ML-DFT (r2SCAN) predicts that orthorhombic Na₄O₆RhTi [Pmna] has a hole effective mass of 5.2 m_0.

ML-r²SCANh predicts that Zn<sub>3</sub>Mn<sub>4</sub>Mo<sub>3</sub>O<sub>20</sub> [P2/c, monoclinic] (remark: without LO-TO splitting) has a highest phonon wavenumber at q = 0 (without LO–TO splitting) of 919 cm^-1.

ML-DFT (r2SCAN) predicts that the (10-12) LiBiTe<sub>2</sub> surface [P6<sub>3</sub>/mmc, hexagonal] has a surface energy σ of 0.31 J/m².

ML-r²SCAN+D4 gives Nb<sub>5</sub>Se<sub>2</sub> [I4/mmm, tetragonal] a bulk modulus K of 82 GPa.

ML-DFT (r2SCAN) gives the (001) Dy<sub>3</sub>Cr surface [Pmma, orthorhombic] a WF of 3.12 eV.

ML-DFT (r2SCAN) predicts that In<sub>2</sub>GaGe<sub>4</sub>Ir<sub>8</sub> [P4/mmm, tetragonal] has a G-modulus of 65 GPa.

ML-DFT (PBEsol) gives the (100) Zn<sub>7</sub>WN<sub>8</sub> surface [Fm-3m, cubic] a surface energy σ of 0.66 J/m².

ML-DFT (r2SCAN) gives the (010) Cs<sub>3</sub>AsSe<sub>2</sub>S<sub>2</sub> surface [Pnma, orthorhombic] an IP of 4.26 eV.

ML-DFT (r2SCAN) predicts that TiRh5Si4 [P4/mmm] has a G-modulus of 95 GPa.

ML-r²SCAN+U and HSE06 predicts that Na<sub>3</sub>CrO<sub>3</sub> [P-1, triclinic] has an electronic part of the relative permittivity (ε<sub>el</sub>) of 2.94.

ML-r²SCAN+rVV10 predicts that BaLa<sub>2</sub>S<sub>4</sub> [I-42d, tetragonal] has a formation energy per atom of -2.54 eV/atom.

ML-DFT (r2SCAN) gives Ga2TiTeO8 [Cmmm] (remark: without LO-TO splitting) a highest phonon wavenumber at q = 0 (without LO–TO splitting) of 807 cm^-1.

ML-r²SCAN+rVV10 predicts that MoSe<sub>2</sub> monolayer in contact with Ti<sub>2</sub>CCl<sub>2</sub> has an unrelaxed separation energy per unit area of 0.29 J/m².

ML-hybrid DFT (HSE06) gives Rb4ZrTc2Cl2F12 [I4mm] an electronic part of the relative permittivity (ε<sub>el</sub>) of 2.34.

ML-r²SCAN with HSE06 band edges gives a V<sub>As</sub> center in CoAs<sub>2</sub> [P2<sub>1</sub>/c, monoclinic] (remark: further charges may be stable) a charge-state transition level (-/0) referenced to the VBM of 0.20 eV.

ML-DFT (r2SCAN) predicts that the (001) Dy<sub>2</sub>Ag<sub>6</sub>B<sub>3</sub>Ir surface [Pmmn, orthorhombic] has a WF of 3.90 eV.